Surrogate-model predictions

According to ML-HSE06, the aluminum-copper pair (Al_{Hf}–Cu_{i}) in monoclinic HfO2 (P2_1/c) has a binding energy of the complex ((Al_{Hf}–Cu_{i})^{2+} from Al_{Hf}^{0} + Cu_{i}^{2+}, positive means attraction) of 1.5 eV.